Estimates for ideal, clean interfaces

crystal	theory	remark	result
Fd-3m YIr2(110) on I4/mmm BaO2(001)	ML-r2SCAN+rVV10	this method failed a lab check: work of separation	work of separation per unit area 3.25 J/m^2
Im-3m V(100) on Pm-3n Mo3Si(100)	ML-r2SCAN+rVV10	-	work of separation per unit area 5.17 J/m^2
cubic FeCo(110) deposited on orthorhombic Ca3Ti2O7(100)	ML-r2SCAN+rVV10	this method failed a lab check: work of separation	work of separation per unit area 0.99 J/m^2
trigonal discandium carbide (0001) deposited on cubic calcium telluride (100)	ML-r2SCAN+rVV10	this method failed a lab check: work of separation	work of separation per unit area 1.01 J/m^2
cubic ErMg(110) deposited on hexagonal titanium(10-11)	ML-r2SCAN+rVV10	-	work of separation per unit area 2.9 J/m^2
cubic sodium(110) deposited on orthorhombic Ta5B6(010)	ML-r2SCAN+rVV10	-	work of separation per unit area 1.77 J/m^2
P-3m1 CaMg2N2(10-11) on C2/m HgCdO2(11-1)	ML-r2SCAN+rVV10	-	work of separation per unit area 1.64 J/m^2
F-43m AlP(110) on I4mm BaSrTi2O6(110) [perovskite (100)]	ML-r2SCAN+rVV10	-	work of separation per unit area 1.2 J/m^2
cubic vanadium(110) deposited on tetragonal neodymium oxychloride (001)	ML-r2SCAN+rVV10	this method failed a lab check: work of separation	work of separation per unit area 0.86 J/m^2
cubic vanadium nitride (100) deposited on triclinic magnesium pyrovanadate (001)	ML-r2SCAN+rVV10	this method failed a lab check: work of separation	work of separation per unit area 1.25 J/m^2
tetragonal InGaSb2(001) [zincblende (100)] deposited on trigonal CaCd2Sb2(10-11)	ML-r2SCAN+rVV10	-	work of separation per unit area 0.64 J/m^2
cubic yttrium dihydride (111) deposited on trigonal Co2AlSi2(01-11)	ML-r2SCAN+rVV10	-	work of separation per unit area 1.88 J/m^2
P63/mmc Ta2GaC(0001) on P63/mmc Sr(0001)	ML-r2SCAN+rVV10	-	work of separation per unit area 2.45 J/m^2
tetragonal thorium silicate (110) deposited on orthorhombic magnesium silicon nitride (100)	ML-r2SCAN+rVV10	-	work of separation per unit area 1.45 J/m^2
tetragonal tetrapalladium sulfide (110) deposited on orthorhombic phosphorus(010)	ML-r2SCAN+rVV10	this method failed a lab check: work of separation	work of separation per unit area 2.36 J/m^2
tetragonal zirconium monosulfide (001) deposited on cubic lithium(111)	ML-r2SCAN+rVV10	-	work of separation per unit area 0.93 J/m^2
Pmmn Cu3Al(021) on Fd-3m LaMg2(111)	ML-r2SCAN+rVV10	-	work of separation per unit area 2.34 J/m^2
tetragonal zirconium silicon sulfide (001) deposited on cubic sodium telluride (111)	ML-r2SCAN+rVV10	this method failed a lab check: work of separation	work of separation per unit area 0.27 J/m^2
cubic diiridium phosphide (110) deposited on orthorhombic gold(III) oxide (110)	ML-r2SCAN+rVV10	this method failed a lab check: work of separation	work of separation per unit area 3.37 J/m^2
lanthanum(001) in contact with calcium stannate (001)	ML-r2SCAN+rVV10	this method failed a lab check: a work of adhesion's change between two substrates	interface separation energy 3.19 J/m^2
hexagonal Zr5Al3C(10-10) deposited on cubic PaIr3(100)	ML-r2SCAN+rVV10	-	work of separation per unit area 5.45 J/m^2
hexagonal La10Si8O3(10-10) deposited on rhombohedral PtCoO2(0001)	ML-r2SCAN+rVV10	-	work of separation per unit area 4.9 J/m^2
Ibam Ti6Ge5(011) on Fm-3m Ag(110)	ML-r2SCAN+rVV10	-	work of separation per unit area 2.39 J/m^2
Ca(001) on MgGa2O4(001) (spinel structure)	ML-r2SCAN+rVV10	this method failed a lab check: a work of adhesion's change between two substrates	interface separation energy 1.3 J/m^2
cubic Ti3InN(111) deposited on tetragonal tantalum dioxide (100)	ML-r2SCAN+rVV10	-	work of separation per unit area 3.32 J/m^2
Cmcm InVO4(010) on Cmcm Sr2Ta2O7(010)	ML-r2SCAN+rVV10	-	work of separation per unit area 0.71 J/m^2
cubic sodium hydride (100) deposited on rhombohedral strontium cyanamide (11-20)	ML-r2SCAN+rVV10	-	work of separation per unit area 0.4 J/m^2
P42/mnm GeO2(100) on Fm-3m K2S(110)	ML-r2SCAN+rVV10	-	work of separation per unit area 0.56 J/m^2
cubic nickel disilicide (110) deposited on cubic PtIn2(110)	ML-r2SCAN+rVV10	-	work of separation per unit area 1.93 J/m^2
I-42d AgGaSe2(101) on P3m1 CuScS2(11-20)	ML-r2SCAN+rVV10	-	work of separation per unit area 0.7 J/m^2
potassium(110) in contact with Ti-terminated Ti2SC(0001)	ML-r2SCAN+rVV10	this method has passed no lab check, and failed one on pairs that react	interface separation energy 0.84 J/m^2
CoAl(110) on N-ended Ti3AlN(111) (antiperovskite structure)	ML-r2SCAN+rVV10	this method has passed no lab check, and failed one on pairs that react	interface separation energy 3.22 J/m^2